According to ML-r2SCAN+rVV10, trigonal Er₂O₂Se(0001) on top of cubic LiH(100) (remark: this method failed a lab check) has an interface separation energy of 0.74 J/m². According to ML-r2SCAN+rVV10, cubic ZrB₁₂(100) on top of tetragonal PdS(110) (remark: this method failed a lab check) has an interface separation energy of 2.04 J/m². At the ML-r2SCAN+rVV10 level, orthorhombic LaLuO₃(100) on top of rhombohedral NaYS₂(0001) (remark: this method failed a lab check) shows an interface separation energy of 0.68 J/m². According to ML-r2SCAN+rVV10, trigonal MgCl₂(0001) on top of rhombohedral KLaO₂(0001) (remark: this method failed a lab check) has an interface separation energy of 0.12 J/m².